Rough figures, taken from calculations and perturbed at random

Formula & Symmetry & Case & Method & Remark & Result \\
\hline
ZnTe & F-43m & nickel migration by the interstitial mechanism, zinc-blende, charge 0 & approximate HSE06 & - & diffusion barrier (in all three dimensions) 0.4 eV \\
hexagonal GaN & - & In_Ga substitution paired with a Ga atom at an interstitial site & approximate HSE06 & - & ε(+3/+1) above the valence band maximum 2.61 eV \\
4H-SiC & - & C replacing a Si atom next to a N atom occupying a C site & approximate HSE06 & - & binding energy of the pair in charge state +1 0.71 eV \\
HfZrO4 & Pc & nearest-neighbour pair of Al at a site normally held by Hf and one Ti atom in place of a host Hf atom, an ordered alloy & approximate HSE06 & Al_Hf–Ti_Hf can rearrange into a lower defect & transition level above valence band (-2/-3) 4.87 eV \\
monoclinic ZrO2 & - & Al_Zr-La_Zr pair & approximate HSE06 & the host may rearrange around Al_Zr–La_Zr(0); the host may rearrange around Al_Zr(+1); the host may rearrange around La_Zr(+2) & binding energy evaluated at the host's own trapped hole's level 0.83 eV \\
Cu2O & Pn-3m & Al atom at an interstitial site with charge +1, cuprite & approximate HSE06 & The r2SCAN search in the smaller supercell gave a path whose top lies 0.6 eV above this path's highest saddle in that same cell; r2SCAN's barrier changed by +0.35 eV from the smaller supercell to the larger, so it may not be converged in the cell's size; In r2SCAN a form with the displaced host atom further from the guest, or the host further rearranged, lies up to 0.2 eV below the lowest compact form & migration barrier (in all three dimensions) 0.59 eV \\
α-Al2O3 & - & Ca at a site normally held by Al directly beside Y on the Al sublattice & approximate HSE06 & - & energy of the +1/0 transition above the valence band top 0.47 eV \\
β-Ga2O3 & C2/m & extra, interstitial hydrogen atom beside carbon in place of one oxygen atom & approximate HSE06 & - & stabilization energy of the pair in C_O(-2) + H_i(+1) → C_O–H_i(-1) 2.58 eV \\
m-HfO2 & - & one Mg atom in place of a host Hf atom as a nearest neighbour of substitutional Zr on the Hf site & approximate HSE06 & - & binding energy (positive if they attract) (Mg_Hf(-2) + Zr_Hf(0) → Mg_Hf–Zr_Hf(-2)) -0.13 eV \\
Y2O3 & Ia-3 & +1 state of Ag interstitial, bixbyite & approximate r2SCAN & - & kinetic barrier to long-range diffusion (in all three dimensions) 0 eV \\
hafnon, HfSiO4 & - & Al on Si's site next to Al on Si's site & approximate HSE06 & the host may rearrange around Al_Si–Al_Si(+1) & charge transition level (+1/0) below the conduction band minimum 6.63 eV \\
rhombohedral LiTaO3 & - & interstitial Pd atom in the 0 charge state & approximate HSE06 & In r2SCAN a form with the displaced host atom further from the guest, or the host further rearranged, lies up to 0.4 eV below the lowest compact form & migration barrier (within the (0 0 1) plane) 0.45 eV \\
zinc-blende GaAs & - & substitutional O on the As sublattice beside O at an As site & approximate HSE06 & the host may rearrange around O_As–O_As(0); the host may rearrange around O_As(-1) & Fermi-level-dependent binding energy at the conduction band's bottom 0.61 eV \\
diamond cubic Si & - & In_Si-S_Si pair & approximate HSE06 & - & binding energy with pair and constituents neutral 2.06 eV \\
wurtzite ZnO & - & nearest-neighbour configuration of the Al-on-Zn substitution and the Ag-on-Zn substitution & approximate HSE06 & - & binding energy (positive if they attract) (Ag_Zn(0) + Al_Zn(+1) → Ag_Zn–Al_Zn(+1)) 0.5 eV \\
rhombohedral LaAlO3 & - & vacancy on the La sublattice with the O monovacancy as its nearest neighbour & approximate HSE06 & - & transition level above valence band (+2/+1) -0.17 eV \\